Estimates, from a fitted model

# ML-estimated modulus of compression [gigapascals]; ML-estimated formation enthalpy [eV per atom]; ML-estimated Debye temperature [K]
FeCaSbF [#67], 65 -1.8 289
Ta$_{0.95}$Pr$_{0.05}$, 190 0.01 248
CuScSi, 120 -0.70 501
Cs$_{21}$GaN$_{13}$Ta$_{3}$, 23 -0.44 125
Ir$_{3}$V$_{2}$, 280 -0.41 387
K$_{2}$Zn$_{0.25}$Cd$_{0.75}$C$_{4}$N$_{4}$, 14 -0.12 142
Ca5Al2Ge6 [Pbam], 57 -0.56 332
Co$_{2}$Ba, 55 0.14 169
Zn$_{0.88}$Co$_{0.12}$S [#216], 77 -0.9 338
Ta$_{5}$Te, 130 -0.15 229
Al$_{0.377}$B$_{0.7677}$Nb$_{5.064}$Ge$_{1.7913}$, 190 -0.53 435
Al7TbSi3O18, 190 -3.4 779
Rh$_{3}$N$_{2}$ [#62], 250 0.11 395
Li$_{2}$CaO$_{2}$, 90 -2.6 720
CeCd2Sb2, 50 -0.57 183
Ba6SSe5, 42 -2.3 209
Fe$_{2}$TlO$_{2}$, 67 -1.1 230
CaGd$_{2}$B$_{2}$O$_{7}$, 140 -3.4 478
CeLaSi$_{3}$O$_{9}$, 120 -3.5 482
Tl$_{1.82}$Cd$_{0.18}$Mn$_{2}$O$_{7}$ [#227], 200 -1.5 381
BaMg$_{3}$Ga$_{2}$Ge$_{3}$O$_{13}$, 110 -2.5 480
Ba0.42Pt4Sb9.7Sn2.3 [Im-3], 90 -0.45 211
AsNb$_{2}$, 180 -0.58 376
BaFe$_{4}$Te$_{12}$, 49 -0.36 225
WNb, 240 -0.07 318
Na$_{2}$NiH$_{14}$C$_{4}$N$_{6}$O$_{8}$, 23 -0.8 377
Fe$_{5}$Eu$_{3}$S$_{12}$, 51 -1.1 270
GaSnSe [#129], 37 -0.54 201
Ta3Te, 180 -0.15 272
W$_{2}$IrLa$_{2}$Ba$_{2}$O$_{11}$, 120 -2.8 323
SmHO$_{2}$, 100 -2.8 378
lithium tetrafluoroaluminate (LiAlF$_{4}$), 77 -3.7 602